Surrogate-model predictions

{"compound": "zinc-blende InP", "system": "substitutional Mo on the In sublattice paired with an extra, interstitial Mn atom", "method": "ML-predicted HSE06", "neutral-state association energy [eV]": 0.95}
{"compound": "cubic Y2O3", "system": "single C atom replacing O and one F atom in an interstitial position side by side", "method": "ML-estimated HSE06", "energy lowering upon pairing, C_O(+1) + F_i(-1) → C_O–F_i(0) [eV]": 1.66}
{"compound": "hafnon (HfSiO4)", "system": "Zn_Si substitutional defect adjacent to a single Ti atom replacing Hf", "method": "surrogate HSE06", "remark": "shallow levels aren't counted", "(-2/-3) level measured from the valence band maximum [eV]": 4.76}
{"compound": "cubic BAs", "system": "nearest-neighbor pair of a vacant As site and Se in place of one As atom", "method": "ML-HSE06", "binding energy for Se_As(+1) + v_As(-1) → Se_As–v_As(0) [eV]": 0.97}